Calculated results with some random noise added

Crystal, Space group, System, Functional, Remark, Result
hexagonal SiC, P63mc, "Au diffusing interstitially, 4H, 1- charge state", approximate r2SCAN, -, energy barrier for migration within the (0 0 1) plane 1.68 eV
monoclinic hafnium zirconium oxide (HfZrO4), Pc, "N incorporated on the O sublattice paired with Al incorporated on the Hf sublattice, ordered alloy", approximate HSE06, the host may rearrange around Al_Hf–N_O(+6); Al_Hf–N_O(+6) may not be converged; the host may rearrange around Al_Hf(+1); the host may rearrange around N_O(+5); N_O(+5) may not be converged, pair binding energy (> 0 is attractive) for Al_{Hf}¹⁺ + N_{O}⁵⁺ → (Al_{Hf}–N_{O})⁶⁺ 3.46 eV
alpha-Al2O3, -, Hf incorporated on the Al sublattice paired with F incorporated on the O sublattice, approximate HSE06, some electrons of F_O–Hf_Al(-3) may be the host's own; some electrons of F_O–Hf_Al(-4) may be the host's own, (3-/4-) level relative to the valence band maximum 8.25 eV
bixbyite Y2O3, -, missing Y atom paired with N incorporated on the O sublattice, approximate HSE06, -, pair binding energy (> 0 is attractive) for N_{O}²⁺ + v_{Y}¹⁻ → (N_{O}–v_{Y})¹⁺ 5.66 eV
monoclinic hafnium oxide (HfO2), P21/c, "As diffusing interstitially, monoclinic, 1- charge state", approximate HSE06, -, energy barrier for migration within the (1 0 0) plane 1.92 eV
zinc-blende ZnS, F-43m, Na on Zn's site next to a vacancy of Zn, approximate HSE06, the host may rearrange around Na_Zn–v_Zn(0); Na_Zn–v_Zn can rearrange into a lower defect, pair binding energy (> 0 is attractive) for neutral defects 1.46 eV
Sc2O3, Ia-3, "Ca migration by the interstitial mechanism, bixbyite, charge +2", approximate r2SCAN, -, barrier to long-range migration in three dimensions 2.6 eV
β-Si3N4, -, H at an interstitial site paired with H at an interstitial site, approximate HSE06, -, (2+/0) level relative to the valence band maximum 1.6 eV
zinc-blende InP, F-43m, Si incorporated on the In sublattice paired with Se incorporated on the P sublattice, approximate HSE06, -, pair binding energy (> 0 is attractive) for neutral defects -0.55 eV
wurtzite AlN, -, Ca incorporated on the Al sublattice paired with C incorporated on the N sublattice, approximate HSE06, -, (1-/2-) level relative to the valence band maximum 3.01 eV
monoclinic Ga2O3, -, Sn incorporated on the Ga sublattice paired with C incorporated on the O sublattice, approximate HSE06, -, pair binding energy (> 0 is attractive) for EF at midgap -0.71 eV
hexagonal La2O3, P-3m1, Hf on La's site next to a vacancy of La, approximate HSE06, -, (0/2-) level relative to the valence band maximum 1.62 eV